Estimated by a model fitted to DFT

orthorhombic Ba$_2$In$_2$O$_5$(100) covered by tetragonal Pb$_2$ZrTiO$_6$(100) [perovskite (110)] by estimated r2SCAN+rVV10 => work of separation 1.9 J/m²
cubic BaSnO$_3$(100) covered by cubic ThRh$_3$(111) by estimated r2SCAN+rVV10 (remark: this method failed a lab check: work of separation) => work of separation 2.3 J/m²
tetragonal CuAlTe$_2$(001) covered by orthorhombic FeB(110) by estimated r2SCAN+rVV10 (remark: this method failed a lab check: work of separation) => work of separation 1.4 J/m²
cubic Cs$_2$ZrCl$_6$(110) covered by orthorhombic Pd$_7$Se$_4$(010) by estimated r2SCAN+rVV10 (remark: this method failed a lab check: work of separation) => work of separation 0.4 J/m²
hexagonal LiO(0001) covered by cubic Li$_2$O(111) by estimated r2SCAN+rVV10 => work of separation 1.4 J/m²
hexagonal Re(0001) covered by hexagonal Ti$_5$Si$_3$(0001) by estimated r2SCAN+rVV10 => work of separation 5 J/m²
I41md NbP(001) on Fm-3m Pd(111) by estimated r2SCAN+rVV10 => work of separation 5.1 J/m²
cubic HfW$_2$(100) covered by cubic LaMg$_3$(100) by estimated r2SCAN+rVV10 => work of separation 3.4 J/m²